Values estimated by a neural network for materials that may not exist:

With ML-r²SCAN with hybrid band edges, we obtain for an a-Ge$_{0.9}$Mg$_{0.1}$O$_{1.9}$/1L molybdenum ditelluride stack (remark: a learned potential made the glass; this method failed a lab check) a CBM of the insulator relative to the semiconductor of 0.1 eV. With ML-r²SCAN with hybrid band edges, we obtain for amorphous Ta0.8Zr0.2O2.4 on monolayer MoTe2 (remark: a learned potential made the glass; this method failed a lab check) a CBM of the insulator relative to the semiconductor of 0.6 eV. With ML-r²SCAN with hybrid band edges, we obtain for an a-Tm$_{0.9}$Co$_{0.1}$O$_{1.45}$/gallium nitride stack (remark: a learned potential made the glass; this method failed a lab check; 4f levels left out) a CBM of the insulator relative to the semiconductor of 1.4 eV. Calculations on amorphous Al0.7Si0.3O1N0.43 on Si with ML-r²SCAN with hybrid band edges (remark: a learned potential made the glass; this method failed a lab check) yield a CBM of the insulator relative to the semiconductor of 1.5 eV. Calculations on amorphous Hf0.7La0.3O1.85 on Si with ML-r²SCAN with hybrid band edges (remark: a learned potential made the glass; this method failed a lab check) yield a CBM of the insulator relative to the semiconductor of 1.7 eV. Calculations on an a-La$_{0.8}$Zr$_{0.2}$O$_{1.6}$/gallium nitride stack with ML-r²SCAN with hybrid band edges (remark: a learned potential made the glass; this method failed a lab check) yield a CBM of the insulator relative to the semiconductor of 1.8 eV. Calculations on an a-Ga$_{2}$Ge$_{2}$O$_{5}$/4H-SiC stack with ML-r²SCAN with hybrid band edges (remark: a learned potential made the glass; this method failed a lab check) yield a CBM of the insulator relative to the semiconductor of -0.7 eV. Calculations on an a-Sr$_{0.7}$Al$_{0.3}$O$_{0.84}$N$_{0.21}$/4H-SiC stack with ML-r²SCAN with hybrid band edges (remark: a learned potential made the glass; this method failed a lab check) yield a CBM of the insulator relative to the semiconductor of -0.3 eV. Calculations on amorphous Ba0.7Y0.3O1.15 on 4H-SiC with ML-r²SCAN with hybrid band edges (remark: a learned potential made the glass; this method failed a lab check) yield a CBM of the insulator relative to the semiconductor of -0.4 eV. With ML-r²SCAN with hybrid band edges, we obtain for an a-Si$_{0.8}$Mg$_{0.2}$O$_{1.8}$/gallium arsenide stack (remark: a learned potential made the glass; this method failed a lab check) a CBM of the insulator relative to the semiconductor of 3.5 eV. Calculations on an a-B$_{0.6}$Sn$_{0.4}$O$_{1.24}$N$_{0.31}$/silicon stack with ML-r²SCAN with hybrid band edges (remark: a learned potential made the glass; this method failed a lab check) yield a CBM of the insulator relative to the semiconductor of 0.9 eV. Calculations on an a-ZrO$_{1.45}$N$_{0.36}$/Ge$_{7}$Sn stack with ML-r²SCAN with hybrid band edges (remark: a learned potential made the glass; this method failed a lab check) yield a CBM of the insulator relative to the semiconductor of 2.1 eV. Calculations on an a-InTaO$_{4}$/4H-SiC stack with ML-r²SCAN with hybrid band edges (remark: a learned potential made the glass; this method failed a lab check) yield a CBM of the insulator relative to the semiconductor of -0.6 eV. With ML-r²SCAN with hybrid band edges, we obtain for an a-Ga$_{0.9}$Sm$_{0.1}$O$_{1.5}$/gallium nitride stack (remark: a learned potential made the glass; this method failed a lab check; 4f levels left out) a CBM of the insulator relative to the semiconductor of 0.5 eV. With ML-r²SCAN with hybrid band edges, we obtain for an a-Al$_{0.5}$B$_{0.5}$O$_{0.33}$N$_{0.78}$/1L molybdenum disulfide stack (remark: a learned potential made the glass; this method failed a lab check) a CBM of the insulator relative to the semiconductor of 2.1 eV. With ML-r²SCAN with hybrid band edges, we obtain for an a-La$_{0.6}$Si$_{0.4}$O$_{1.46}$N$_{0.16}$/1L molybdenum disulfide stack (remark: a learned potential made the glass; this method failed a lab check) a CBM of the insulator relative to the semiconductor of 3.4 eV. With ML-r²SCAN with hybrid band edges, we obtain for an a-Mg$_{0.6}$Y$_{0.4}$O$_{1.2}$/silicon stack (remark: a learned potential made the glass; this method failed a lab check) a CBM of the insulator relative to the semiconductor of 1.6 eV. With ML-r²SCAN with hybrid band edges, we obtain for an a-Lu$_{0.7}$Sc$_{0.3}$O$_{1.29}$N$_{0.14}$/gallium nitride stack (remark: a learned potential made the glass; this method failed a lab check) a CBM of the insulator relative to the semiconductor of 1.4 eV. Calculations on an a-Al$_{0.6}$Mg$_{0.4}$O$_{1.3}$/silicon stack with ML-r²SCAN with hybrid band edges (remark: a learned potential made the glass; this method failed a lab check) yield a CBM of the insulator relative to the semiconductor of 1.5 eV. With ML-r²SCAN with hybrid band edges, we obtain for amorphous Al0.5Ba0.5O0.76N0.33 on GaAs (remark: a learned potential made the glass; this method failed a lab check) a CBM of the insulator relative to the semiconductor of 1.2 eV. Calculations on an a-Tb$_{0.7}$Ta$_{0.3}$O$_{1.8}$/4H-SiC stack with ML-r²SCAN with hybrid band edges (remark: a learned potential made the glass; this method failed a lab check; 4f levels left out) yield a CBM of the insulator relative to the semiconductor of 0.2 eV. Calculations on an a-Dy$_{0.7}$Zr$_{0.3}$O$_{1.41}$N$_{0.16}$/gallium nitride stack with ML-r²SCAN with hybrid band edges (remark: a learned potential made the glass; this method failed a lab check; 4f levels left out) yield a CBM of the insulator relative to the semiconductor of 1.4 eV. Calculations on an a-Si$_{0.7}$La$_{0.3}$O$_{1.59}$N$_{0.18}$/gallium nitride stack with ML-r²SCAN with hybrid band edges (remark: a learned potential made the glass; this method failed a lab check) yield a CBM of the insulator relative to the semiconductor of 3.0 eV. With ML-r²SCAN with hybrid band edges, we obtain for an a-Nd$_{0.6}$Hf$_{0.4}$O$_{1.7}$/3C-SiC stack (remark: a learned potential made the glass; this method failed a lab check; 4f levels left out) a CBM of the insulator relative to the semiconductor of 2.8 eV.